Approximate values from a learned model for known or invented materials (not first-principles results):

According to ML-r2SCAN with HSE06's shift, amorphous Ga53Al47 oxynitride with 48% N (remark: a learned potential made the glass; this method failed a lab check) has a predicted Tauc bandgap Eg of 3.2 eV.